Estimates, from a fitted model

# ML-estimated band gap [eV]; ML-estimated shear modulus [GPa]; ML-estimated average atomic volume [Å³]
Ba0.95Pd0.05Si2 is 1.07 26 27
BaNb8V2O26 is 2.84 54 13.2
Cd0.72Hg0.28Se0.5S0.5 is 1.35 17 27
LiPbCO3F is 4.48 23 12.8
ordered Rb1.5Li0.5MoO4 (P-3m1) is 4.62 13 18.5
Zn0.6Ba0.4S is 3.20 31 23
ZnCoTe3O8 is 3.26 27 14.2
Ba3HfTe7 is 0.74 18 36